Formula & Symmetry & Method & Bulk modulus [GPa] \\
\hline
trigonal Mg$_{3}$Ti$_{8}$CoPdRh$_{3}$ & P3m1, trigonal & ML-r2SCAN & 130 \\